Surrogate-model predictions

Calculations on the Mo–Cd complex (Mo_Ga–Cd_Ga) in GaN with estimated DFT-HSE06 yield a pair binding energy for neutral defects (positive means attraction) of 2.66 eV.
With ML-estimated DFT-HSE06, we obtain for the La–As complex (La_Hf–As_O) in monoclinic HfO2 a pair binding energy for (As_O–La_Hf)^{0} formed from As_O^{+} + La_Hf^{-} (positive means attraction) of 0.83 eV.